Learned estimates of DFT results for real and hypothetical materials:

K2CaZn2Ge2H10 (space group P-1) / ML-DD-RSH-CAM with spin-orbit coupling / estimated VBM–CBM gap 4.0 eV
Fe5Pt3B2 (space group P4/mbm) / ML-HSE06 / estimated VBM–CBM gap 0.0 eV